ML estimates for possibly hypothetical materials (not simulated directly)

compound; symmetry; functional; centroid of the phonon DOS [cm-1]
BaY4O7; Pmn21, No. 31; ML-r²SCAN; 292
Fr2S2O8; P21/c, No. 14; ML-r²SCAN; 438
Fe4O3(PO4)2; P-1, No. 2; ML-r2SCAN+U; 454
Ca2Zr7O16; R-3, No. 148; ML-r²SCAN; 359
Na3Li3Al2Ga4Se12; I-4; ML-r²SCAN; 181
Ag3S2; R-3m, No. 166; ML-r²SCAN; 133
Cs2PdH4; I4/mmm, No. 139; ML-r²SCAN; 583
Pt5ZnAs; P4/mmm, No. 123; ML-r²SCAN; 124
Mn3Co4; Immm, No. 71; ML-r²SCAN; 216
Sc3HfS6; P21/m, No. 11; ML-r²SCAN; 224
Cr2CdNiP6O21; Fdd2, No. 43; ML-r2SCAN+U; 501
Al2Ru2O7; Fd-3m, No. 227; ML-r²SCAN; 415
Ta3In4Sb3Cl18; Cm, No. 8; ML-r2SCAN+rVV10; 147
BaAl2Te4; Cccm, No. 66; ML-r2SCAN+rVV10; 145
Ca7Ni28Mo2As7C; P-3m1, No. 164; ML-r²SCAN; 192
Sr2CaCu6F18; P1; ML-r²SCAN; 252
Tl2PtS3; Pnma, No. 62; ML-r2SCAN+rVV10; 160
Ti(SO4)2; R3, No. 146; ML-r²SCAN; 520
NaSH; P-1, No. 2; ML-r²SCAN; 469
YAlSiO5; Pbam, No. 55; ML-r2SCAN+U; 473
GaAl2As3; Cc, No. 9; ML-r2SCAN+rVV10; 223
Ac2FeAlO6; P4/nbm, No. 125; ML-r2SCAN+U; 327
CaPa2F12; P-1, No. 2; ML-r2SCAN+rVV10; 256
Ir3PdGe4; P21/m, No. 11; ML-r²SCAN; 158
Ag3InV2O8; C2/c, No. 15; ML-r2SCAN+U; 321
Pb3BCNCl2; Pnma, No. 62; ML-r²SCAN; 286
LaYBi4BrClO8; P-1, No. 2; ML-r²SCAN; 244
Cs2MgS3; P-1, No. 2; ML-r²SCAN; 159
LiGaTe2O8; P2/c, No. 13; ML-r²SCAN; 404
Ca2Eu4AsF15; P-1, No. 2; ML-r²SCAN; 227
Ca2SnO4; P42/ncm, No. 138; ML-r²SCAN; 323
MgCd3Cu8Ge4Te16; R-3, No. 148; ML-r2SCAN+rVV10; 122